At the ML-r²SCAN+rVV10 level, Rb2TeBr6 (Fm-3m) shows a bulk elastic modulus of 16.1 GPa.

According to ML-r²SCAN, Ti7Zn6 (I4/mmm) has a bulk elastic modulus of 117 GPa.

At the ML-r²SCAN level, Li2Ta2CuAg3S8 (P-1) shows a bulk elastic modulus of 22.5 GPa.

At the ML-r²SCAN level, HfTiCo2Pd2Rh (P-43m) shows a bulk elastic modulus of 185 GPa.

At the ML-r²SCAN level, Er2LuC2 (C2/m) shows a bulk elastic modulus of 89 GPa.

At the ML-r²SCAN level, Al2PI2Cl (I-42d) shows a bulk elastic modulus of 17.8 GPa.

According to ML-r²SCAN+D4, BaP (Cmcm) has a bulk elastic modulus of 39.0 GPa.

At the ML-r²SCAN+rVV10 level, Cd3Mo(H2PSe3)8·4H2O (P1) shows a bulk elastic modulus of 13.9 GPa.